Rough figures, taken from calculations and perturbed at random.

In approximate r2SCAN+rVV10 with HSE06 band edges, the electron barrier associated with a P6/mmm YSi2 (11-20)/I41/amd LuVO4 (100) Schottky contact (remark: this method failed a lab check: a barrier's change between two metals on one substrate) is about 0.58 eV.
At the approximate r2SCAN+rVV10 with HSE06 band edges level, the electron barrier for an I4/mcm Ta2Ni (101)/Pm-3m CsPbF3 (100) Schottky contact (remark: this method failed a lab check: a barrier's change between two metals on one substrate) is about 1.93 eV.
The approximate r2SCAN+rVV10 with HSE06 band edges number for the electron barrier of a Cmce CoGe2 (110)/Fm-3m CrN (100) Schottky contact (remark: this method failed a lab check: a barrier's change between two metals on one substrate) is about 0.59 eV.
Approximate r2SCAN+rVV10 with HSE06 band edges predicts the electron barrier for La(111) on BN(0001) (layered boron nitride structure) to be about 0.98 eV.
This section concerns the ScSb/3C-SiC (110) interface (remark: this method failed its lab check), whose electron barrier in approximate r2SCAN with HSE06 band edges is about 0.3 eV.
For a system consisting of the ScPt/In2AsP (110) interface (remark: this method failed its lab check), the approximate r2SCAN with HSE06 band edges electron barrier is -0.11 eV.
In the case of the PtSi/Si (110) interface, with Au segregation (remark: this method failed its lab check), the electron barrier from approximate r2SCAN with HSE06 band edges is 1.0 eV.
System: the Pb (001)/Ta2O5 (110) interface; functional: approximate r2SCAN+rVV10 with HSE06 band edges; electron barrier: about 1.82 eV.
